crystal  symmetry  system  functional  remark  result
Ge₀.₈₄₃₇₅Si₀.₁₅₆₂₅/Al₀.₂₅In₀.₇₅As, coherently strained to (001)-oriented InP  -  -  ML-HSE06 + spin-orbit coupling  this method failed a lab check  hole barrier from the first layer into the second 0.63 eV
Bi₃AgSr₃  No. 12  -  ML-r²SCAN+rVV10  -  bulk modulus 37.3 GPa
BiNaSeS  No. 160  -  ML-r²SCAN+rVV10  -  mean electron effective mass 0.256 electron masses
La7Sb2As7  I4/mcm  -  ML-r2SCAN meta-GGA  -  bulk modulus 64 GPa
SnAsTe₃  No. 160  -  ML-r2SCAN meta-GGA  -  plasma frequency 3.52 eV
Mg2Mo2C  P-3m1  neutral C vacancy, C-rich  ML-r2SCAN meta-GGA  -  formation energy 1.94 eV
P6₃/mmc Cr₂AlC (0001)/F-43m BN (110)  -  -  ML-r²SCAN+rVV10  this method failed a lab check  work of separation 3.19 J/m²
Zn₅PrSb₄P₃  No. 14  (100) surface plane  ML-r2SCAN meta-GGA  4f levels left out  ionization potential 4.51 eV
ML h-BN supported on Cd (0001)  -  -  ML-r²SCAN+rVV10  -  unrelaxed work of separation 0.32 J/m²
amorphous Bi-Si-Ca-O (cation ratio Bi:Si:Ca = 75:16:9)  -  -  ML-r²SCAN with HSE06's shift  a learned potential made the glass; this method failed a lab check  predicted Tauc gap 3.33 eV
Ga₇ZnAlMg₃Se₁₅S  No. 15  -  ML-r²SCAN and r²SCAN+rVV10  -  electronic permittivity 6.02
AlGa₂InSb₄  No. 148  (10-11) surface plane  ML-r²SCAN+rVV10  -  surface energy 0.68 J/m²